Formula; Space group; Functional; Remark; Estimated E_gap [eV]
SrMgBi2 intermetallic; Pnma; ML-hybrid DFT (HSE06); -; 0.00
CdGaSeN; C2/c; ML-DD-RSH-CAM with spin-orbit coupling; -; 1.73
VRu2Co intermetallic; P4/mmm; ML-hybrid DFT (HSE06); -; 0.00
ordered KZn2SnSb0.5As2.5; P21/c; ML-GW (G0W0@r2SCAN); -; 0.92
NaLa2(CO3)3F; P-6m2; ML-hybrid DFT (HSE06); -; 6.10
NdCuO2 (neodymium copper oxide); R-3m; ML-G0W0 with spin-orbit coupling; 4f levels left out; 3.85
Na3Pb2NpS6 (sodium lead neptunium sulfide); C2/m; ML-hybrid DFT (HSE06); -; 1.07
NaGaV4O8; P-43m; ML-hybrid DFT (HSE06); -; 2.51